Estimated by a model fitted to DFT

| Formula | Theory | Separation work [J m⁻²] |
|---|---|---|
| R-3m CdCN2(01-12) on R-3c GaF3(01-12) | estimated r2SCAN+rVV10 | 0.63 |
| bcc Nb(100) on top of cubic MgAg(100) | estimated r2SCAN+rVV10 | 3.37 |